These calculated values have been blurred a little, so none is exact

* zircon-type HfSiO4 (No. 141), Ge interstitial migration, q=0: approximate DFT-r2SCAN (remark: The lowest form's or the saddle's largest moves, in the smaller cell and then in HSE06, add up to over 0.8 Å, so HSE06's value is less sure) energy barrier for migration along [0 0 1] 0.47 eV
* ZnSe, P interstitial migration, q=-1: approximate DFT-r2SCAN migration barrier in all three dimensions 0.91 eV
* ZnTe, Zn-vacancy-assisted migration of Zn-site Ca, q=-2: approximate DFT-HSE06 migration barrier in all three dimensions 1 eV
* wurtzite BeO (No. 186), Ti interstitial migration, q=+2, unpaired electrons: 2: approximate DFT-r2SCAN migration barrier within the (0 0 1) plane 1.23 eV
* TiO2 (I41/amd), Li migration by the interstitial mechanism, anatase, charge +1: approximate DFT-HSE06 migration barrier in all three dimensions 0.72 eV
* ordered zinc-blende In0.5Ga0.5As (No. 115), Fe interstitial migration, q=+1, unpaired electrons: 3: approximate DFT-r2SCAN (remark: The search reached its limit of time before it had tried every likely hop, so a lower path is likelier than usual) migration barrier within the (0 0 1) plane 0.3 eV
* tetragonal TiSrO3 (No. 140), Co interstitial migration, q=+3, unpaired electrons: 2: approximate DFT-HSE06 (remark: If the spin changes on the way, to 4 unpaired electrons, the barrier in HSE06 could be as low as 1.76 eV) migration barrier in all three dimensions 1.89 eV
* bulk 2H-WS2 (No. 194), Ta interstitial migration, q=0, unpaired electrons: 5: approximate DFT-r2SCAN (remark: If the spin changes on the way, to 1 unpaired electrons, the barrier in r2SCAN could be as low as 1.19 eV; If the spin changes on the way, to 1 unpaired electrons, the barrier in HSE06 could be as low as 1.63 eV; If the spin changes on the way, to 3 unpaired electrons, the barrier in r2SCAN could be as low as 1.25 eV; If the spin changes on the way, to 3 unpaired electrons, the barrier in HSE06 could be as low as 1.65 eV) migration barrier within the (0 0 1) plane 2.02 eV
* GaP, Ni interstitial migration, q=0: approximate DFT-r2SCAN migration barrier in all three dimensions 0.71 eV
* bixbyite Sc2O3 (No. 206), Cl interstitial migration, q=+1: approximate DFT-HSE06 migration barrier in all three dimensions 2.3 eV
* ordered zinc-blende Si0.5Ge0.5 (No. 216), S interstitial migration, q=0: approximate DFT-r2SCAN (remark: The program warned of excitonic_instability at the lowest form or on the highest hop, so an electronic state may not be the lowest; At the highest saddle the closed shell isn't the lowest electronic state) migration barrier in all three dimensions 2.29 eV
* Si2N2O (Cmc21), Au migration by the interstitial mechanism, orthorhombic, charge +1: approximate DFT-HSE06 energy barrier for migration along [0 0 1] 0.07 eV
* Y3Al5O12 (Ia-3d), S migration by the interstitial mechanism, garnet, charge +2: approximate DFT-r2SCAN migration barrier in all three dimensions 1.67 eV
* monoclinic HfO2 (No. 14), Hf-vacancy-assisted migration of Hf-site Zr, q=-4: approximate DFT-HSE06 energy barrier for migration along [0 0 1] 3.09 eV
* hexagonal La2O3 (No. 164), La-vacancy-assisted migration of La-site Hf, q=-2: approximate DFT-r2SCAN migration barrier within the (0 0 1) plane 2.21 eV
* rhombohedral YOF (No. 166), As interstitial migration, q=-1: approximate DFT-r2SCAN (remark: The lowest form's or the saddle's largest moves, in the smaller cell and then in HSE06, add up to over 0.8 Å, so HSE06's value is less sure) migration barrier in all three dimensions 0.48 eV